{"formula": "K4TiHg2Te2S2", "sg": "P21/c", "case": "(10-2) surface", "xc": "ML-r2SCAN+rVV10", "ionization potential [eV]": 3.6}
{"formula": "MgTe2O5(001) surface", "sg": "Pbcn, No. 60", "xc": "ML-DFT (r2SCAN)", "ionization potential [eV]": 5.1}
{"formula": "Be3B7N7Te3(100) surface", "sg": "P-4, No. 81", "xc": "ML-DFT (r2SCAN)", "ionization potential [eV]": 4.9}
{"formula": "Cs2WO2Cl2F2(010) surface", "sg": "Imm2, No. 44", "xc": "ML-DFT (r2SCAN)", "ionization potential [eV]": 6.6}
{"formula": "Al3Si4Sb3(100) surface", "sg": "P21, No. 4", "xc": "ML-r2SCAN+rVV10", "ionization potential [eV]": 4.9}
{"formula": "BaZnOSe(110) surface", "sg": "Cmcm, No. 63", "xc": "ML-DFT (r2SCAN)", "ionization potential [eV]": 4.6}
{"formula": "Al6Sb4Se3(010) surface", "sg": "Cc, No. 9", "xc": "ML-r2SCAN+rVV10", "ionization potential [eV]": 5.4}
{"formula": "La2SiON2Cl2(110) surface", "sg": "I-4, No. 82", "xc": "ML-DFT (r2SCAN)", "ionization potential [eV]": 5.7}